Surrogate-model predictions

According to ML-predicted r2SCAN+rVV10, Pm-3m TlBr(110) on Pbam Ca2SnO4(101) has an ideal work of separation of 0.7 J m-2.
According to ML-predicted r2SCAN+rVV10, OsP2(010) with a Ba5Ta4O15(0001) overlayer has an ideal work of separation of 0.4 J m-2.
At the ML-predicted r2SCAN+rVV10 level, Ar(110) with a PbSe(100) overlayer shows an ideal work of separation of 0.1 J m-2.
At the ML-predicted r2SCAN+rVV10 level, KErS2(0001) with an Ir(111) overlayer (remark: this method failed a lab check: work of separation) shows an ideal work of separation of 0.5 J m-2.
According to ML-predicted r2SCAN+rVV10, Na3OCl(100) with a cubic ZrO2(111) overlayer has an ideal work of separation of 1.5 J m-2.
According to ML-predicted r2SCAN+rVV10, hexagonal Si3N4(0001) with a Bi(0001) overlayer (remark: this method failed a lab check: work of separation) has an ideal work of separation of 1 J m-2.
At the ML-predicted r2SCAN+rVV10 level, Pd3Te2(010) with a ScRh3(100) overlayer shows an ideal work of separation of 3.3 J m-2.
At the ML-predicted r2SCAN+rVV10 level, NaBr(100) with a SrMg2Sb2(0001) overlayer shows an ideal work of separation of 0.4 J m-2.
At the ML-predicted r2SCAN+rVV10 level, I4/mmm HfH2(112) on Pm-3m YMg(110) shows an ideal work of separation of 2.2 J m-2.
According to ML-predicted r2SCAN+rVV10, Ta2C(10-10) with a MnPt(101) overlayer has an ideal work of separation of 4.5 J m-2.
According to ML-predicted r2SCAN+rVV10, SrMg(110) with a ZrH2(101) overlayer has an ideal work of separation of 1.4 J m-2.
At the ML-predicted r2SCAN+rVV10 level, ScB12(110) with a CoSi(110) overlayer shows an ideal work of separation of 3.4 J m-2.
According to ML-predicted r2SCAN+rVV10, spinel-structured ZnAl2O4(001) with a CuZn(110) overlayer (remark: this method failed a lab check: a work of adhesion's change between two substrates) has an ideal work of separation of 0.9 J m-2.
At the ML-predicted r2SCAN+rVV10 level, KAs(001) with a SrMg2Bi2(10-11) overlayer shows an ideal work of separation of 0.5 J m-2.
According to ML-predicted r2SCAN+rVV10, V3B2(100) with a NbAs(103) overlayer has an ideal work of separation of 3.6 J m-2.
According to ML-predicted r2SCAN+rVV10, CaWO4(001) with a CaTiO3(010) overlayer has an ideal work of separation of 1.5 J m-2.
According to ML-predicted r2SCAN+rVV10, Nb3S4(11-20) with an α-W(110) overlayer has an ideal work of separation of 2.3 J m-2.
At the ML-predicted r2SCAN+rVV10 level, RbLaO2(0001) with a LaSb5O12(10-14) overlayer shows an ideal work of separation of 0.6 J m-2.
According to ML-predicted r2SCAN+rVV10, Lu2Ti2O7(110) with a Ti9Se2(010) overlayer (remark: this method failed a lab check: work of separation) has an ideal work of separation of 1.7 J m-2.
At the ML-predicted r2SCAN+rVV10 level, Fm-3m PbSe(110) on C2/m Ga4GeO8(001) shows an ideal work of separation of 1 J m-2.
According to ML-predicted r2SCAN+rVV10, AgGaSe2(103) with an Ag(100) overlayer (remark: this method failed a lab check: work of separation) has an ideal work of separation of 1.1 J m-2.
According to ML-predicted r2SCAN+rVV10, NbIr3(110) with a Mn2Au(001) overlayer has an ideal work of separation of 4.8 J m-2.
At the ML-predicted r2SCAN+rVV10 level, β-MoTe2(001) with a Nb2B3(111) overlayer shows an ideal work of separation of 1.1 J m-2.
According to ML-predicted r2SCAN+rVV10, Au(111) with a Na(111) overlayer has an ideal work of separation of 1.6 J m-2.